Estimates for ideal, clean interfaces

[ML-estimated r2SCAN+rVV10] R-3c LaCuO3(01-12) on P63mc MgTe(11-20) (remark: this method failed a lab check: work of separation): ideal work of separation (W_sep) = 1.95 J m⁻²
[ML-estimated r2SCAN+rVV10] Fm-3m InTe(110) on Fd-3m Si(110) (remark: this method failed a lab check: work of separation): ideal work of separation (W_sep) = 1.45 J m⁻²
[ML-estimated r2SCAN+rVV10] P6/mmm YB2(11-20) on P-4m2 AlInP2(100) [zincblende (110)] (remark: this method failed a lab check: work of separation): ideal work of separation (W_sep) = 2.5 J m⁻²
[ML-estimated r2SCAN+rVV10] P63mc KSnAs(10-10) on P4/nmm BiOI(001): ideal work of separation (W_sep) = 0.39 J m⁻²
[ML-estimated r2SCAN+rVV10] Pm-3m TiIr3 (110) on top of P2_1/c Ca3WO6 (010) (remark: this method failed a lab check: work of separation): ideal work of separation (W_sep) = 2.4 J m⁻²
[ML-estimated r2SCAN+rVV10] P6_3/mmc NiSb (10-10) on top of P4/mbm YB4 (110): ideal work of separation (W_sep) = 2.34 J m⁻²
[ML-estimated r2SCAN+rVV10] P4/nmm BaZrN2 (001) on top of P4/nmm NaMgAs (001): ideal work of separation (W_sep) = 1.16 J m⁻²
[ML-estimated r2SCAN+rVV10] P4/mmm CoPt(001) on Fm-3m Th(100): ideal work of separation (W_sep) = 4.47 J m⁻²
[ML-estimated r2SCAN+rVV10] Im-3m W(111) on R-3m HgIn(11-20): ideal work of separation (W_sep) = 2.84 J m⁻²
[ML-estimated r2SCAN+rVV10] I4/mmm Pt2Si(101) on Im-3m W(100): ideal work of separation (W_sep) = 4.09 J m⁻²
[ML-estimated r2SCAN+rVV10] P4/mmm MnPt (001) on top of R-3m PdCoO2 (01-15): ideal work of separation (W_sep) = 3.62 J m⁻²
[ML-estimated r2SCAN+rVV10] Fm-3m Li2S (111) on top of Pnma SnSe (100): ideal work of separation (W_sep) = 0.35 J m⁻²
[ML-estimated r2SCAN+rVV10] Fm-3m HoTe (100) on top of P4_2/mnm MgF2 (100) (remark: this method failed a lab check: work of separation): ideal work of separation (W_sep) = 0.59 J m⁻²
[ML-estimated r2SCAN+rVV10] P6_3/mmc Tc (0001) on top of P6_222 NbGe2 (0001): ideal work of separation (W_sep) = 4.24 J m⁻²
[ML-estimated r2SCAN+rVV10] Fm-3m Co (111) on top of Fm-3m Cu (100): ideal work of separation (W_sep) = 3.56 J m⁻²
[ML-estimated r2SCAN+rVV10] Pm-3m ScAl3 (110) on top of P-3m1 CaCd2Sb2 (0001) (remark: this method failed a lab check: work of separation): ideal work of separation (W_sep) = 1.47 J m⁻²
[ML-estimated r2SCAN+rVV10] Cmcm NbB (111) on top of Pnma PdGe (011): ideal work of separation (W_sep) = 2.98 J m⁻²
[ML-estimated r2SCAN+rVV10] Fm-3m YB12 (100) on top of I-42m Cu2ZnGeS4 (001) (remark: this method failed a lab check: work of separation): ideal work of separation (W_sep) = 1.47 J m⁻²
[ML-estimated r2SCAN+rVV10] Pm-3m NbRh3 (111) on top of P6/mmm YSi2 (10-10): ideal work of separation (W_sep) = 3.89 J m⁻²
[ML-estimated r2SCAN+rVV10] Zn (0001) in contact with MoO2 (−101) (tugarinovite type) (remark: this method has passed no lab check, and failed one on pairs that react): separation work = 0.77 J m⁻²
[ML-estimated r2SCAN+rVV10] Fm-3m Rh2P (100) on top of Pbam Ru5Si3 (010): ideal work of separation (W_sep) = 4.54 J m⁻²
[ML-estimated r2SCAN+rVV10] F-43m GaAs (100) on top of P4/nmm PrOBr (001): ideal work of separation (W_sep) = 0.44 J m⁻²
[ML-estimated r2SCAN+rVV10] Fm-3m Pt(110) on Pnma Cr3C2(100): ideal work of separation (W_sep) = 5.29 J m⁻²
[ML-estimated r2SCAN+rVV10] Pm-3m HoMg(110) on R-3m GaGeTe(0001) (remark: this method failed a lab check: work of separation): ideal work of separation (W_sep) = 1.11 J m⁻²